ML-r2SCAN predicts that rhodium tungsten germanide (RhWGe4) (C2/m) has a plasma frequency ωp of 3.62 eV.